| formula | functional | remark | result |
|---|---|---|---|
| La0.5Bi0.5InO3/SrTiO3, (001) orientation, at the in-plane lattice constant of SrTiO3 | an ML model of a dielectric-dependent hybrid with spin–orbit coupling | this method failed a lab check | conduction-band offset (SrTiO3 minus La0.5Bi0.5InO3) -1.1 eV |
| Ba0.5Sr0.5Zr0.25Sn0.75O3/CaHfO3, (001) orientation, at the in-plane lattice constant of Ba0.5Ca0.5TiO3 | an ML model of a dielectric-dependent hybrid with spin–orbit coupling | this method failed a lab check | conduction-band offset (CaHfO3 minus Ba0.5Sr0.5Zr0.25Sn0.75O3) 1.6 eV |
| SrHf0.25Sn0.75O3/K0.5Ag0.5TaO3 on SrTiO3(001) | an ML model of a dielectric-dependent hybrid with spin–orbit coupling | this method failed a lab check | conduction-band offset (K0.5Ag0.5TaO3 minus SrHf0.25Sn0.75O3) -1.4 eV |
| La0.5Bi0.5InO3/LaAl0.5Sc0.5O3, (001) orientation, at the in-plane lattice constant of LaInO3 | an ML model of a dielectric-dependent hybrid with spin–orbit coupling | this method failed a lab check | conduction-band offset (LaAl0.5Sc0.5O3 minus La0.5Bi0.5InO3) 1.4 eV |
| β-In0.25Ga1.75O3/β-Al1.5Ga0.5O3 on β-AlIn0.25Ga0.75O3(001) | an ML model of a dielectric-dependent hybrid with spin–orbit coupling | this method failed a lab check | conduction-band offset (β-Al1.5Ga0.5O3 minus β-In0.25Ga1.75O3) 1.5 eV |
| CaZrO3/BaSn0.5Ti0.5O3, (001) orientation, at the in-plane lattice constant of PrScO3 | an ML model of a dielectric-dependent hybrid with spin–orbit coupling | this method failed a lab check | conduction-band offset (BaSn0.5Ti0.5O3 minus CaZrO3) -1.1 eV |
| LaAl0.75Y0.25O3/AgSbO3, (001) orientation, at the in-plane lattice constant of SrTiO3 | an ML model of a dielectric-dependent hybrid with spin–orbit coupling | this method failed a lab check | conduction-band offset (AgSbO3 minus LaAl0.75Y0.25O3) -4.0 eV |
| La0.5Y0.5GaO3/YScO3, (001) orientation, at the in-plane lattice constant of BaSnO3 | an ML model of a dielectric-dependent hybrid with spin–orbit coupling | this method failed a lab check | conduction-band offset (YScO3 minus La0.5Y0.5GaO3) 1.0 eV |
| BiLuO3/PbHfO3, (001) orientation, at the in-plane lattice constant of PbSnO3 | an ML model of a dielectric-dependent hybrid with spin–orbit coupling | this method failed a lab check | conduction-band offset (PbHfO3 minus BiLuO3) -0.3 eV |
| β-AlGaO3/β-Al0.5In0.5GaO3, (010) orientation, at the in-plane lattice constant of β-In0.25Ga1.75O3 | an ML model of a dielectric-dependent hybrid with spin–orbit coupling | this method failed a lab check | conduction-band offset (β-Al0.5In0.5GaO3 minus β-AlGaO3) -1.1 eV |
| β-AlIn0.25Ga0.75O3/β-(Al0.75In0.25)2O3, (−201) orientation, at the in-plane lattice constant of β-In0.25Ga1.75O3 | an ML model of a dielectric-dependent hybrid with spin–orbit coupling | this method failed a lab check | conduction-band offset (β-Al1.5In0.5O3 minus β-AlIn0.25Ga0.75O3) 0.4 eV |
| β-Al0.25Ga1.75O3/β-In0.5Ga1.5O3 on β-Al1.5In0.25Ga0.25O3(001) | an ML model of a dielectric-dependent hybrid with spin–orbit coupling | this method failed a lab check | conduction-band offset (β-In0.5Ga1.5O3 minus β-Al0.25Ga1.75O3) -0.6 eV |
| SrSn0.75Ge0.25O3/SrSn0.75Ti0.25O3, (001) orientation, at the in-plane lattice constant of Na0.5Ag0.5NbO3 | an ML model of a dielectric-dependent hybrid with spin–orbit coupling | this method failed a lab check | conduction-band offset (SrSn0.75Ti0.25O3 minus SrSn0.75Ge0.25O3) 1.3 eV |
| β-(In0.25Ga0.75)2O3/β-(Al0.25Ga0.75)2O3, (−201) orientation, at the in-plane lattice constant of β-Al0.5Ga1.5O3 | an ML model of a dielectric-dependent hybrid with spin–orbit coupling | this method failed a lab check | conduction-band offset (β-Al0.5Ga1.5O3 minus β-In0.5Ga1.5O3) 0.6 eV |
| Sr0.5Pb0.5Zr0.75Ti0.25O3/NaTa0.5Sb0.5O3, (001) orientation, at the in-plane lattice constant of PrScO3 | an ML model of a dielectric-dependent hybrid with spin–orbit coupling | this method failed a lab check | conduction-band offset (NaTa0.5Sb0.5O3 minus Sr0.5Pb0.5Zr0.75Ti0.25O3) -0.2 eV |
| La0.5Y0.5Ga0.5Lu0.5O3/BiAl0.25Sc0.75O3, (001) orientation, at the in-plane lattice constant of Ca0.5Pb0.5Sn0.5Ti0.5O3 | an ML model of a dielectric-dependent hybrid with spin–orbit coupling | this method failed a lab check | conduction-band offset (BiAl0.25Sc0.75O3 minus La0.5Y0.5Ga0.5Lu0.5O3) -2.5 eV |